All results below come from a machine-learned surrogate that estimates what the named method would give; none is a calculation or measurement. Some random noise has been added.

If ML-estimated r2SCAN is used for Au2Ga (relaxed from COD 1510410) on Si(001) with an interstitial Ni atom at the interface (remark: an idealized interface), the resulting interfacial segregation energy is -0.97 eV.
The ML-estimated r2SCAN result for the segregation energy per atom (most stable interface position minus a position inside the semiconductor) of amorphous Y0.6B0.4O1.5 on Si(001) with Ni at an interstitial site at the interface (remark: an idealized interface; a learned potential made the glass) is about -0.28 eV.
The best-site segregation energy that ML-estimated r2SCAN assigns to substitutional Sb on the Si site sitting between the ZrIr3 film and the Si(111) surface (remark: an idealized interface) is about -0.50 eV.
Here the dopant segregation energy (best interface site relative to the semiconductor interior, negative if the interface is preferred) for the Bi_Si substitutional defect at the Si(001) face beneath a layer of Hf5Ga3 (relaxed from COD 1523286) (remark: an idealized interface) is given by ML-estimated r2SCAN as -2.09 eV.
The ML-estimated r2SCAN value of the segregation energy per atom (most stable interface position minus a position inside the semiconductor) for the N-on-Si substitution at the interface that Si(111) forms with Er (remark: an idealized interface) is -1.9 eV.
Next is O at an interstitial site in the interfacial region of NiGe/Si(110) (remark: an idealized interface), where ML-estimated r2SCAN puts the segregation energy (final minus initial energy as the dopant leaves the semiconductor interior for the best interface site) at -0.2 eV.
For a single Au interstitial sitting between the Sr (fcc) film and the Si(110) surface (remark: an idealized interface), the energy of segregation (dopant at the optimal interface site minus dopant in the semiconductor) expected from ML-estimated r2SCAN is -3.2 eV.
The ML-estimated r2SCAN value of the segregation energy per dopant atom for substitutional Al on the Si site sitting between the Hf2Au film and the Si(110) surface (remark: an idealized interface) is -1.61 eV.
Within ML-estimated r2SCAN, the segregation energy (minimum dopant energy over interface sites minus its energy within the semiconductor) for one Cl atom in an interstitial position at an interface site in the V2H/Si(001) stack (remark: an idealized interface) comes to about -1.6 eV.
For Ga on Si(001) with a single Mn interstitial at the interface (remark: an idealized interface), the bulk-to-interface transfer energy (dopant energy at the best interface site minus that in the semiconductor) expected from ML-estimated r2SCAN is -1.6 eV.
[ML-estimated r2SCAN] The dopant segregation energy (positive if the dopant prefers the semiconductor interior to every interface site) for the PdCu3/Si(110) interface with an extra Ru atom between lattice sites (remark: an idealized interface) is -1.61 eV.
